Estimates, from a fitted model

Columns: ML-estimated enthalpy of formation [eV/at.]; ML-estimated heat conductivity [W/(m K)]; ML-estimated Debye temperature θ_D [K]
Sc5Ge3: -0.96 3.56 427
As0.97Cr0.03I3: -0.15 0.66 110
Ni23Al6: -0.36 37.7 453
Na8SeN2: -0.38 2.03 325
La3Zn2O7: -3.05 2.58 387
NaCoH2O3: -1.33 2.49 410
ZnH2: 0.04 5.01 326
InClO: -1.70 6.3 242
Ba0.5Pb0.5O1.968: -1.64 1.80 295
Rb2ZrBr6: -1.91 0.58 136
GeSe3: -0.23 1.73 170
SrAs8 (space group P-1, #2): -0.28 1.40 227
NaHCl2: -1.42 2.07 244
AsCu3Cl3Br6: -0.58 0.81 153
Cd0.1Ca0.9O2: -2.16 3.12 491
TaGaFe2: -0.29 15.4 444
Li3In3P4: -0.55 6.2 342
KSb(BrO4)2: -0.56 1.29 231
In2NbBr6: -0.97 0.56 124
AsBrO2F6: -1.42 1.16 193
Cs3BiS3 (space group C2/c, #15): -1.12 0.492 125
Na3TiF7: -3.30 1.67 385
K2ZrS3 (space group Pnma, #62): -1.72 1.60 241
Nb3Ni2: -0.18 14.0 373
SmIO4: -1.93 1.51 293
Cs3La2Sb3: -0.87 0.88 127
Zr3C: -0.60 12.8 346
GaSb2: -0.14 4.43 236
Cl3N (space group Pnma, #62): 0.08 1.51 159
K2TaBr6: -1.58 0.53 117
K4Nb8SiSb4O34 (space group P-4m2, #115): -2.47 2.13 399
Ir2MnGe: -0.36 16.7 249